monolayer PdSe2 on TiS2 | ML-r²SCAN+rVV10 with HSE06 band edges (remark: this method failed a lab check) | electron Schottky barrier 1.77 eV
orthorhombic NbFePt (space group Imma), (101) facet | ML-DFT (r2SCAN) | WF 4.15 eV
orthorhombic Sr4AsNTe (space group Cmcm), (110) facet, from the bulk band edges | ML-hybrid DFT (HSE06) | E_vac − E_VBM 2.32 eV
amorphous SiO2/HfO2 with an oxide layer of Cs | ML-DFT (r2SCAN) (remark: a learned potential made the glass; this method failed a lab check; the HfO2 is largely crystalline) | change in threshold voltage -2.185 V
cubic Mg9Ge4Te4Se9 (space group P-43n) | ML-G0W0 with spin-orbit coupling | predicted bandgap 2.04 eV
orthorhombic YAgNBr (space group Pnnm) | ML-r²SCAN+rVV10 | predicted bandgap 1.94 eV
amorphous As94Ta6 oxynitride with 30% N | ML-DFT (r2SCAN) (remark: a learned potential made the glass) | ΔEf -1.39 eV atom⁻¹
orthorhombic Zn2GdO5 (space group Imm2), (011) facet, from the bulk band edges | ML-hybrid DFT (HSE06) | E_vac − E_VBM 6.35 eV
Cu3Au(111)/LaScO3(100) (orthorhombic perovskite type) | ML-r²SCAN+rVV10 with HSE06 band edges | electron Schottky barrier 2.62 eV
MgSc3Si4 (space group P21/m) | ML-DFT (LDA) | E_f -0.70 eV atom⁻¹
monoclinic K2Ca2IrO6 (space group C2/m) | ML-DFT (r2SCAN) | G-modulus 35.2 GPa
orthorhombic CsLi10Hg7 (space group Cmmm) | ML-DFT (r2SCAN) | G-modulus 9.3 GPa
amorphous SiO2/HfO2 with an oxide layer of 50% Dy and 50% Yb, at 3.6×10¹⁴ cations/cm² | ML-DFT (r2SCAN) (remark: a learned potential made the glass; this method failed a lab check; the HfO2 is largely crystalline) | change in threshold voltage -0.339 V
cubic Ir3Si7 (space group Im-3m), (110) facet | ML-DFT (r2SCAN) | WF 4.76 eV
tetragonal BaZn2C2O7 (space group I4/mmm), (112) facet | ML-DFT (r2SCAN) | surface energy per unit area 0.53 J m-2
C2/m Ni3Sn4(20-1) on I4/mmm WSi2(001), fit 2 | ML-r²SCAN+rVV10 (remark: this method failed a lab check) | work of interfacial separation 2.68 J m-2
rhombohedral Sc8CN3S4 (space group R-3m) | ML-DFT (r2SCAN) | G-modulus 106 GPa
amorphous Ge-Ta-Ti-O (cation ratio Ge:Ta:Ti = 53:40:7) | ML-r²SCAN with HSE06's shift (remark: a learned potential made the glass; this method failed a lab check) | predicted band gap energy by the Tauc method 4.86 eV
monoclinic OsSnS (space group P2_1/c) | ML-hybrid DFT (HSE06) | predicted bandgap 0.40 eV
In0.1875Al0.8125As/Al0.9375Ga0.0625As0.125P0.875 on Al0.25Ga0.75P(001) | ML-HSE06 + spin-orbit coupling (remark: this method failed a lab check) | conduction-band offset (Al0.9375Ga0.0625As0.125P0.875 minus In0.1875Al0.8125As) -0.06 eV
rhombohedral Y3InN4 (space group R-3m) | ML-hybrid DFT (HSE06) | high-frequency dielectric constant 7.17
tetragonal HgCdBe2Se4 (space group I-4) | ML-r²SCAN+rVV10 (remark: without LO-TO splitting) | highest phonon wavenumber at q = 0 (without LO–TO splitting) 489 cm⁻¹
PbHfO3/NaSbO3 on LaScO3(001) | an ML model of a dielectric-dependent hybrid + spin-orbit coupling (remark: this method failed a lab check) | conduction-band offset (NaSbO3 minus PbHfO3) -2.02 eV
orthorhombic Li3MnCr2Tc3O12 (space group Pmn2_1) | ML-hybrid DFT (HSE06) | high-frequency dielectric constant 5.71